Neural-network predictions for possibly hypothetical materials.

ML-r²SCAN gives Ta6V5Ge (space group Immm, no. 71) a formation energy of -0.09 eV per atom.